Within ML-DFT (r2SCAN), HfY2Sn3 (space group Cmcm) is found to have an E_coh per atom of 4.73 eV/atom.

La6PtSe4 (space group Cmcm) was studied in ML-DFT (r2SCAN), where its E_coh per atom equals 5.45 eV/atom.

Within ML-DFT (r2SCAN), Ni2Pd5Cu4Au (space group Pmma) is found to have an E_coh per atom of 4.13 eV/atom.

Within ML-DFT (r2SCAN), Mn18CoGe18Ru2 (space group Amm2) is found to have an E_coh per atom of 3.87 eV/atom.

Ta3Au2Se (space group P4/nmm) was studied in ML-r2SCAN+rVV10, where its E_coh per atom equals 6.18 eV/atom.

Within ML-DFT (r2SCAN), Pd6Si2Ga (space group P-62m) is found to have an E_coh per atom of 4.74 eV/atom.

YAuAl (space group P4/nmm) was studied in ML-DFT (r2SCAN), where its E_coh per atom equals 4.54 eV/atom.

Within ML-DFT (r2SCAN), TiFeMgSi (space group P4mm) is found to have an E_coh per atom of 4.15 eV/atom.